| compound | functional | remark | electron barrier from the first layer into the second [eV] |
|---|---|---|---|
| junction between β-(Al0.25Ga0.75)2O3 and β-Al0.75In0.25GaO3, pseudomorphic on β-Al0.75In0.5Ga0.75O3(010) | an ML model of a dielectric-dependent hybrid + spin-orbit coupling | this method failed a lab check | 0.08 |
| junction between BaZr0.5Ti0.5O3 and Ba0.5Ca0.5TiO3, pseudomorphic on GdScO3(001) | an ML model of a dielectric-dependent hybrid + spin-orbit coupling | this method failed a lab check | -0.51 |
| junction between β-Ga2O3 and β-Al1.25In0.5Ga0.25O3, pseudomorphic on β-AlIn0.5Ga0.5O3(001) | an ML model of a dielectric-dependent hybrid + spin-orbit coupling | this method failed a lab check | 0.49 |
| junction between β-Al1.25In0.5Ga0.25O3 and β-Al0.5In0.25Ga1.25O3, pseudomorphic on β-Ga2O3(001) | an ML model of a dielectric-dependent hybrid + spin-orbit coupling | this method failed a lab check | -0.24 |